| Compound | Space group | Case | Functional | Remark | Result |
|---|---|---|---|---|---|
| NiGa on AlP(001) | - | - | ML-DFT-r2SCAN | - | interface energy 1.0 J/m^2 |
| monoclinic Ti₄Co₄Si₄NiRu₃ | Pm | (101̄)-oriented surface | an ML model of the study of adsorption in HSE06+D4 (starting from r²SCAN's structures) | - | ΔE_H* (HSE06+D4) -1.1 eV |
| amorphous Si0.8In0.2O1.16N0.5 on Si | - | - | ML-r²SCAN with hybrid band edges | a learned potential made the glass; this method failed a lab check | conduction band offset (CBO, Si₀.₈In₀.₂O₁.₁₆N₀.₅ minus Si) 1.0 eV |
| orthorhombic Sr₂PO₃N | Pnma | Li-on-Sr substitution (LiSr) | ML-DFT-HSE06 | further charges may be stable | E(-/0) - E_VBM 0.8 eV |
| La₀.₅Bi₀.₅InO₃–strontium titanate heterointerface, (001) orientation, at the in-plane lattice constant of BaSnO₃ | - | - | an ML model of a dielectric-dependent hybrid with spin–orbit coupling | this method failed a lab check | electron barrier from La₀.₅Bi₀.₅InO₃ into SrTiO₃ -1.1 eV |
| glassy Al₄₂.₄O₄₅.₅N₁₂.₁ | - | - | ML-r²SCAN+rVV10 | a learned potential made the glass | mass density 3.1 g/cc |
| cubic yttrium(III) nitride | Fm3̄m | Mg-on-Y substitution (MgY) | ML-r²SCAN with HSE06 band edges | further charges may be stable | E(-/0) - E_VBM 0.0 eV |
| trigonal CaMg₂As₂(0001) deposited on hexagonal Nb₄AlC₃(0001) | - | - | ML-r²SCAN+rVV10 | this method failed a lab check | work of separation 2.0 J/m^2 |